# A fitted model's guesses for possibly hypothetical materials

Compound & Symmetry & Case & Functional & Remark & Result \\
\hline
orthorhombic SrCuMnSe3 & Cmcm & - & ML-DFT (r2SCAN) & - & plasma frequency 1.85 eV \\
monoclinic C7H8O4 & P21/c & (010) surface & ML-DFT (r2SCAN) & - & surface energy 0.10 J/m2 \\
TaScOx glass (Ta:Sc = 57:43) & - & - & ML-r²SCAN+rVV10 & a learned potential made the glass & Young's modulus 111 GPa \\
trigonal Mn2PdO6 & P-31m & - & ML-r²SCAN+U & - & mean electron mass 1.46 m_e \\
tetragonal HfTiO4 & I41/amd & interchange of one Ti atom and one Hf atom, charge: 0 & ML-DFT (r2SCAN) & - & energy to exchange two nearby atoms 1.99 eV \\
monoclinic Ba2TiO4 & P21/c & interstitial Fe & an ML model of the study of a defect (r²SCAN, against HSE06's band edges) & further charges may be stable & defect's formation energy in mid-gap, under the growth that favours it 1.80 eV \\
CeO2(111) covered by Ca(001) & - & - & ML-r²SCAN+rVV10 & this method failed a lab check & work of separation 1.93 J/m² \\
As in Pd at 450 K & - & - & ML-DFT (r2SCAN) & - & free energy of segregation to grain boundaries -0.69 eV \\